Compound	Space group	Case	Method	Isochoric heat capacity [MJ/(m³ K)]
CuOsF$_{6}$	P$\bar{1}$, no. 2	at 300 K	ML-DFT-r2SCAN	2.7